| crystal | symmetry | system | method | remark | result |
|---|---|---|---|---|---|
| B5IMg8N10 | Imma | S-on-N substitution | ML-r2SCAN with HSE06 band edges | further charges may be stable | transition level above valence band (0/-1) 3.5 eV |
| thallous hexafluorophosphate | Pa-3 | vacant P site | ML-r2SCAN with HSE06 band edges | further charges may be stable | transition level above valence band (0/-1) 2.5 eV |
| CaO4Sr | P4/mmm | - | ML-r2SCAN+rVV10 | - | hole mass 1.9 m_e |
| CaLaSi3Zn | Fmmm | - | ML-r2SCAN, from the Fermi surface | - | mean plasma frequency 3.0 eV |
| MnFeCoCuSn4 | P4/nmm | (111) surface | ML-GGA-PBEsol | - | work function 4.4 eV |
| ZrNi3 on 6H-SiC(000-1) | - | - | ML-r2SCAN with HSE06 band edges | this method failed a lab check | electron barrier 1.1 eV |
| monoclinic Ga2O3(100)/fcc Ag(110) | - | - | ML-r2SCAN+rVV10 | this method failed a lab check | work of separation 0.8 J/m² |
| BaRhSb | C2/m | - | ML-GGA-PBEsol | - | bulk modulus 48 GPa |
| B6Cd6O18SrZr | R-3 | vacant B site | ML-HSE06 hybrid DFT | further charges may be stable | transition level above valence band (+1/0) 1.9 eV |
| Mg2MnTe3 | Pnma | - | ML-r2SCAN+rVV10 and HSE06 | - | electronic permittivity 5.5 |
| AlNbO4 | C2/m | - | ML-r2SCAN meta-GGA | - | static dielectric constant 13 |
| amorphous Ge17As35S48 | - | - | ML-r2SCAN meta-GGA | a learned potential made the glass | static dielectric constant 9 |